Neural-network predictions for known or invented materials (not first-principles results)

When amorphous Ni50Ca24Si16Ge10 oxide is calculated with ML-r2SCAN with HSE06's shift (remark: a learned potential made the glass; this method failed a lab check), the index of refraction (n) for 633 nm light is 1.823.

When amorphous Si0.58B0.42O0.68N0.74 is calculated with ML-r2SCAN with HSE06's shift (remark: a learned potential made the glass; this method failed a lab check), the index of refraction (n) for 633 nm light is 1.724.